ML estimates for known or invented materials (not calculations).

Calculations on amorphous Si<sub>0.73</sub>Mg<sub>0.27</sub>O<sub>0.9</sub>N<sub>0.55</sub> with ML-r²SCAN (remark: a learned potential made the glass) yield a total dielectric constant (electronic + ionic) of 7.49.
Calculations on a (100)-oriented surface of triclinic Ge<sub>17</sub>H<sub>9</sub>F<sub>2</sub>NO<sub>3</sub>Ba (P-1) with ML-r2SCAN+rVV10 yield a surface energy σ of 0.34 J/m².